Values estimated by a neural network for known or invented materials

ML-DFT (r2SCAN) run on Nb3Ti/a-HfO2 stack, interfacial oxygen 7 nm⁻² (remark: a learned potential made the glass; this method failed a lab check) finished: effective work function = 3.92 eV